# Learned estimates of DFT results for materials that may not exist (not first-principles results)

formula	symmetry	functional	valence spin splitting [meV]
Li2CaSiO4	I-42m	ML-r2SCAN with spin–orbit coupling	0.03
CsNa3Ho3Hf2ScSe12	C2/c	ML-r2SCAN with spin–orbit coupling	0.00
CdBeS2	Pmc21	ML-r2SCAN with spin–orbit coupling	0.06
La5Al3Ti3O18	P-1	ML-r2SCAN with spin–orbit coupling	0.00
RaMnS2	Cmcm	ML-r2SCAN with spin–orbit coupling	0.00
Fr3Mg2H4F3	Immm	ML-r2SCAN with spin–orbit coupling	0.00
BaNaLaNb2O8	C2/c	ML-r2SCAN with spin–orbit coupling	0.00
Cs2Al2Si3O10	Fdd2	ML-r2SCAN with spin–orbit coupling	0.09
Ag2MgSiS4	Pmn21	ML-r2SCAN with spin–orbit coupling	0.10
C8H14Cl2P10	P-1	ML-r2SCAN with spin–orbit coupling	0.00
InI2Cl	C2/m	ML-r2SCAN with spin–orbit coupling	0.00
C12H13Br2OP	Cc	ML-r2SCAN with spin–orbit coupling	2.29
Rh2SiO4F2	Pnma	ML-r2SCAN with spin–orbit coupling	0.00
Ba5SrSi2Te6Se6	P-1	ML-r2SCAN with spin–orbit coupling	0.00
Er2Mg2Ge2BrCl	R-3m	ML-r2SCAN with spin–orbit coupling	0.00
K3Al2AgBi2O8	Imm2	ML-r2SCAN with spin–orbit coupling	6.27